Estimated by a model fitted to DFT

With estimated HSE06, we obtain for a Ta atom occupying an Al site beside Mn in place of one Al atom in θ-Al2O3 (C2/m) a binding energy, neutral complex from neutral partners of 2.79 eV.
With estimated HSE06, we obtain for a Ba_Hf substitution paired with interstitial N in monoclinic HfO2 an energy gain upon Ba_Hf(-1) + N_i(+2) → Ba_Hf–N_i(+1) of 1.99 eV.
Calculations on the 0 state of Si(O) diffusing via V(O) in Ga2O3 (β-phase) with surrogate r2SCAN yield a long-range migration barrier of 2.98 eV.
With estimated HSE06, we obtain for a complex of In at a Zr site and a Cu_i interstitial in monoclinic ZrO2 (P21/c) a binding energy associated with In_Zr(-1) + Cu_i(-1) → In_Zr–Cu_i(-2) of 0.14 eV.
With ML-HSE06, we obtain for a nearest-neighbor pair of N at an O site and substitutional F on the O sublattice in wurtzite ZnO a binding energy of the pair in charge state 0 of 0.58 eV.
With ML-predicted HSE06, we obtain for Y at a site normally held by Hf and an interstitial Fe atom side by side in Hf0.5Zr0.5O2 in hafnia's polar orthorhombic form, with Hf and Zr in alternate (001) planes a binding energy of the complex formed via Y_Hf(-1) + Fe_i(+2) → Y_Hf–Fe_i(+1) of 0.51 eV.
With ML-HSE06, we obtain for Cd occupying one Ga site adjacent to Li occupying one Zn site in InGaZnO4 (P2/m) (an ordered alloy) (remark: shallow levels aren't counted) a transition level above valence band (+1/0) of 0.33 eV.
With ML-predicted HSE06, we obtain for a complex of one Ga atom in place of a host Mg atom and one Sc atom in place of a host Mg atom at nearest-neighbour separation in MgO (Fm-3m) (remark: shallow levels aren't counted) a +2/0 thermodynamic level below the CBM of 1.4 eV.